{"compound": "Si33.8Ta2.2O46.1N17.9 glass", "method": "an ML model of a learned potential", "density [g/cm³]": 2.9}
{"compound": "amorphous La47Si45Ti8 oxynitride with 36% N", "method": "an ML model of a learned potential", "density [g/cm³]": 4.8}
{"compound": "tin-germanium-tellurium glass (15 at.% Sn, 48 at.% Ge and 37 at.% Te)", "method": "an ML model of a learned potential", "density [g/cm³]": 5.5}
{"compound": "amorphous Si40Y38Sc22 oxide", "method": "an ML model of a learned potential", "density [g/cm³]": 3.8}
{"compound": "amorphous Ge29Si18Sb5Te35S13", "method": "an ML model of a learned potential", "density [g/cm³]": 4.4}
{"compound": "germanium-silicon-arsenic-sulfur glass (7 at.% Ge, 27 at.% Si, 13 at.% As and 53 at.% S)", "method": "an ML model of a learned potential", "density [g/cm³]": 2.2}
{"compound": "Al18.8Y11.1Si8.4O61.7 glass", "method": "an ML model of a learned potential", "density [g/cm³]": 3.5}
{"compound": "amorphous Si88Ni12 oxynitride with 19% N", "method": "an ML model of a learned potential", "density [g/cm³]": 2.5}
{"compound": "Si30.6Sr4.2O65.3 glass", "method": "an ML model of a learned potential", "density [g/cm³]": 2.5}
{"compound": "germanium-tellurium-selenium glass (36 at.% Ge, 9 at.% Te and 55 at.% Se)", "method": "an ML model of a learned potential", "density [g/cm³]": 4.3}
{"compound": "Si19.2Sc17O63.8 glass", "method": "an ML model of a learned potential", "density [g/cm³]": 2.9}
{"compound": "Si20.6Mg19O60.3 glass", "method": "an ML model of a learned potential", "density [g/cm³]": 2.6}
{"compound": "germanium-arsenic-selenium-sulfur glass (18 at.% Ge, 23 at.% As, 23 at.% Se and 36 at.% S)", "method": "an ML model of a learned potential", "density [g/cm³]": 3.4}
{"compound": "glassy SiO2-Y2O3 (molar ratio 71:29)", "method": "an ML model of a learned potential", "density [g/cm³]": 3.7}
{"compound": "Si29.3Ta3.9Sc2.5O48.2N16.1 glass", "method": "an ML model of a learned potential", "density [g/cm³]": 3.2}
{"compound": "Si17.9Sr12.9Al8.2O61 glass", "method": "an ML model of a learned potential", "density [g/cm³]": 3.2}